## trigonal La3NbSi6O18 (P3)
ML-r2SCAN meta-GGA results
E_f: -3.2 eV/atom

## orthorhombic Zr2TiO6 (Pbcn)
ML-r2SCAN meta-GGA results
E_f: -3.6 eV/atom